Estimated by a model fitted to DFT

When a LaRh2(111)/TiAl(001) stack is calculated with estimated r²SCAN+rVV10, the ideal work of separation (W_sep) is 3.29 J m⁻².
We ran estimated r²SCAN+rVV10 on a ZrRu(100)/Nb5Se4(110) stack and found that its ideal work of separation (W_sep) is 2.68 J m⁻².
We ran estimated r²SCAN+rVV10 on a Ca2Nb2O7(110)/cubic CdS(110) stack and found that its ideal work of separation (W_sep) is 0.39 J m⁻².
When a Sc2C(01-11)/KErTe2(10-14) stack is calculated with estimated r²SCAN+rVV10 (remark: this method failed a lab check: work of separation), the ideal work of separation (W_sep) is 1.05 J m⁻².
When a TeO2(110)/ThO2(111) stack is calculated with estimated r²SCAN+rVV10, the ideal work of separation (W_sep) is 0.6 J m⁻².
When a hexagonal CdS(10-10)/K2PdCl4(100) stack is calculated with estimated r²SCAN+rVV10, the ideal work of separation (W_sep) is 0.23 J m⁻².
When Pmmn Cu3Sn(001) on P63/mmc Cd(10-10) is calculated with estimated r²SCAN+rVV10, the ideal work of separation (W_sep) is 1.51 J m⁻².
We ran estimated r²SCAN+rVV10 on a Bi2GeO5(100)/AgCl(100) stack and found that its ideal work of separation (W_sep) is 0.74 J m⁻².